Estimates, from a fitted model

# ML-estimated hardness [gigapascals]; ML-estimated volume per atom V₀ [Å³ per atom]; ML-estimated melting point [K]; ML-estimated Debye temperature [K]
Dy₂Ca₄FeSi₂ is 3.4 26.6 1310 290
LaFeB₂ (space group #62) is 13 13.44 1798 420
La₄Fe₃ (space group #71) is 2.1 26.0 935 160
Ni₀.₃₈₄Co₀.₀₁₆Fe₀.₄Ti₀.₂ is 4.0 12.45 1479 430
AuZn13 is 2.8 15.07 776 290
Lu(HO)3 is 4.0 8.47 987 390
Cr₁₇Ge₃₁ is 4.6 14.45 1143 430
CeB is 5.6 18.12 1773 310
Mg0.33Zn0.67SiN2 is 17 10.52 1934 760
TeTa₂O₇ is 7.3 13.52 1653 350
Bi₂.₉₂Pb₀.₀₂O₀.₀₆₀₆Te₀.₉₄₉₄Se₁.₇₃S₀.₃₂ is 1.0 30.1 865 150
Er₁.₇₄₇₂Ce₀.₀₇₂₈Ni₂₁B₆ is 9 10.46 1596 430
K2Al3SbO8 is 5.4 14.81 1652 440
Mn₃Al₄ (space group #71) is 5.9 14.21 1402 500
Cd₂S₁₁ is 1.2 24.2 613 200
HoFe2Si2 is 6.8 15.13 1824 420